Machine-learning estimates, not calculations

crystal  theory  remark  result
Rh(001)/TaB(111) (CrB structure) interface  ML-r2SCAN+rVV10  this method has passed no lab check, and failed one on pairs that react  interface separation energy 5.81 J/m^2
cubic Si(110) covered by tetragonal Co2B(101)  ML-r2SCAN+rVV10  this method failed a lab check: work of separation  work of separation per unit area 3.78 J/m^2
R3m InSe(0001) on F-43m BAs(110)  ML-r2SCAN+rVV10  -  work of separation per unit area 0.27 J/m^2
Sc(0001)/SiO2(100) (rutile structure) interface  ML-r2SCAN+rVV10  this method failed a lab check: a work of adhesion's change between two substrates  interface separation energy 2.06 J/m^2
rhombohedral Ga2O3(01-12) covered by cubic HfB12(100)  ML-r2SCAN+rVV10  this method failed a lab check: work of separation  work of separation per unit area 3.1 J/m^2
Im-3m Ta(110) on C2/c Ta6S(001)  ML-r2SCAN+rVV10  -  work of separation per unit area 4.38 J/m^2
tetragonal Cu2CdGeSe4(001) covered by tetragonal PaAs2(001)  ML-r2SCAN+rVV10  this method failed a lab check: work of separation  work of separation per unit area 1.17 J/m^2
orthorhombic Pt2Ge3(100) covered by tetragonal Zr2Si(101)  ML-r2SCAN+rVV10  -  work of separation per unit area 3.75 J/m^2
orthorhombic NiGe(101) covered by trigonal Sc2C(01-11)  ML-r2SCAN+rVV10  -  work of separation per unit area 2.96 J/m^2
Pm-3m RuAl(110) on P-3m1 Co2AlSi2(0001)  ML-r2SCAN+rVV10  -  work of separation per unit area 3.87 J/m^2
orthorhombic Sb2Se3(101) covered by D03 Fe3Al(100)  ML-r2SCAN+rVV10  this method failed a lab check: work of separation  work of separation per unit area 2.36 J/m^2
rhombohedral CaPdF6(11-20) covered by cubic NdB6(111)  ML-r2SCAN+rVV10  this method failed a lab check: work of separation  work of separation per unit area 2.69 J/m^2
hexagonal Dy(0001) covered by rhombohedral Ti5Al2C3(0001)  ML-r2SCAN+rVV10  -  work of separation per unit area 2.91 J/m^2
orthorhombic MoO3(100) covered by rhombohedral Ni3Se2(10-11)  ML-r2SCAN+rVV10  this method failed a lab check: work of separation  work of separation per unit area 0.59 J/m^2
hexagonal BN(0001) covered by hexagonal Nb3Te4(10-10)  ML-r2SCAN+rVV10  this method failed a lab check: work of separation  work of separation per unit area 0.45 J/m^2
P-3m1 Ti2O(10-10) on Pnma HfSi(001)  ML-r2SCAN+rVV10  -  work of separation per unit area 3.65 J/m^2
monoclinic NbAs2(20-1) covered by cubic MgPd(100)  ML-r2SCAN+rVV10  -  work of separation per unit area 2.45 J/m^2
cubic RhSi(110) covered by rhombohedral LaCuO3(10-14)  ML-r2SCAN+rVV10  -  work of separation per unit area 3.01 J/m^2
tetragonal CuInSe2(101) covered by CsCl-type LiTl(110)  ML-r2SCAN+rVV10  this method failed a lab check: work of separation  work of separation per unit area 1.09 J/m^2
orthorhombic Cs2S3(010) covered by cubic FeNi3(100)  ML-r2SCAN+rVV10  this method failed a lab check: work of separation  work of separation per unit area 1.08 J/m^2
cubic YPt3(111) covered by cubic YPd3(111)  ML-r2SCAN+rVV10  -  work of separation per unit area 3.82 J/m^2
Pnma PdSi(011) on R32 Ni3Se2(10-11)  ML-r2SCAN+rVV10  -  work of separation per unit area 1.46 J/m^2
CuPd(110)/La2O3(0001) (A-type sesquioxide structure) interface  ML-r2SCAN+rVV10  this method failed a lab check: a work of adhesion's change between two substrates  interface separation energy 1.1 J/m^2
1T-PdTe2(0001) covered by monoclinic TaAs2(10-1)  ML-r2SCAN+rVV10  -  work of separation per unit area 0.7 J/m^2
R-3m YOF(0001) on Fm-3m Na2S(110)  ML-r2SCAN+rVV10  -  work of separation per unit area 0.42 J/m^2
cubic GaAs(111)A covered by cubic PbS(111)  ML-r2SCAN+rVV10  -  work of separation per unit area 0.54 J/m^2
antifluorite Be2C(111) covered by rhombohedral MgB9N(0001)  ML-r2SCAN+rVV10  -  work of separation per unit area 0.78 J/m^2
β-Mo2N(001) covered by tetragonal Ti5Si4(001)  ML-r2SCAN+rVV10  -  work of separation per unit area 3.76 J/m^2
trigonal GaPO4(10-10) covered by wurtzite-derived Zn2PN3(100)  ML-r2SCAN+rVV10  -  work of separation per unit area 0.66 J/m^2
α-Al(100) covered by hexagonal Hf(0001)  ML-r2SCAN+rVV10  -  work of separation per unit area 3.69 J/m^2
Fm-3m Ni(111) on P63/mmc AgCoO2(10-10)  ML-r2SCAN+rVV10  this method failed a lab check: work of separation  work of separation per unit area 2 J/m^2
NiAs-type RhTe(10-11) covered by bcc Li(110)  ML-r2SCAN+rVV10  -  work of separation per unit area 1.92 J/m^2